ML-r2SCAN+rVV10 predicts that Cu2SiS3 (P42/mnm) has a Debye temperature of the mean phonon frequency of 468 K.